These calculated values have been blurred a little, so none is exact.

In the case of a defect pair of a C-on-O substitution and interstitial Li (C_{O}–Li_{i}) in beta-gallium oxide, the metastable (2+/+) charge transition level above the VBM from approximate r²SCAN is 1.15 eV.
If approximate r²SCAN is used for a defect pair of an Al-on-Zr substitution and an Al-on-Zr substitution (Al_{Zr}–Al_{Zr}) in HZO (#7, alloy in an ordered configuration), the resulting metastable (−/2−) charge transition level above the VBM is about 0.75 eV.
If you need the E(dopant in InAs) − E(dopant in GaSb) for interstitial Cu at the InAs/GaSb(001) interface (1.33 x 10^14 cm^-2), approximate r²SCAN gives about -0.08 eV.
In approximate r²SCAN, the interfacial segregation energy relative to bulk Si0.25Ge0.75 associated with the Ge/Si0.25Ge0.75(001) heterojunction with O incorporated interstitially at the interface (0.79 x 10^14 cm^-2) (remark: the alloy is an ordered stand-in) is about -0.02 eV.
The approximate HSE06 (VASP, unrelaxed, k points: 2) value of the electron barrier height shift for P in a void of the film (site 2, with 3 Ti and 5 Si as neighbours) at a contact of amorphous Ti0.50Si0.50 on Si, sample 23 is 0.0 eV.
Here the separation work for Zr(10-11) (P63/mmc) on a ThGe(100) (Fm-3m) substrate is given by approximate r²SCAN+rVV10 as about 3.4 J/m^2.
In approximate r²SCAN+rVV10 with HSE06 band edges, the valence band step from the top layer to the bottom layer associated with the 2D heterostructure ZrNBr/MoSi2N4 (remark: this method failed a lab check: barrier for holes) is 1.07 eV.
The approximate r²SCAN+rVV10 with HSE06 band edges functional places the valence band step from the top layer to the bottom layer for CaFI on CdBr2 (remark: this method failed a lab check: barrier for holes) at about -0.89 eV.
We report the approximate HSE06 migration barrier for 3D diffusion for Ga interstitial migration in zinc-blende ZnS (#216, q = +1) as about 0.1 eV.
